Surrogate-model predictions

According to ML-r²SCAN+rVV10, the TiSi-terminated Ti5Si3(10−11)–Ti(0001) interface (remark: this method has passed no lab check, and failed one on pairs that react) has a work of separation of 4.03 J/m².
At the ML-r²SCAN+rVV10 level, a NbTe2(20-1) [C2/m]/Sr3SiO(100) [Pnma] junction (remark: this method failed a lab check: work of separation) shows a work of separation of 1.03 J/m².
According to ML-r²SCAN+rVV10, a NiSi(001) [Pnma]/AlN(11-20) [P63mc] junction (remark: this method failed a lab check: work of separation) has a work of separation of 2.47 J/m².
According to ML-r²SCAN+rVV10, the B-terminated ScB2(0001)–Ti(0001) interface (remark: this method has passed no lab check, and failed one on pairs that react) has a work of separation of 7.07 J/m².
At the ML-r²SCAN+rVV10 level, a Mo3Ge(111) [Pm-3n]/TaSe3(10-1) [P21/m] junction shows a work of separation of 2 J/m².
At the ML-r²SCAN+rVV10 level, a TaGe2(10-10) [P6222]/BiInO3(010) [Pna21] junction (remark: this method failed a lab check: work of separation) shows a work of separation of 2.1 J/m².
According to ML-r²SCAN+rVV10, the TiC(110)–Fe(110) interface (remark: this method has passed no lab check, and failed one on pairs that react) has a work of separation of 4.68 J/m².
According to ML-r²SCAN+rVV10, a MoB2(10-14) [R-3m]/TlSbTe2(0001) [R-3m] junction (remark: this method failed a lab check: work of separation) has a work of separation of 0.83 J/m².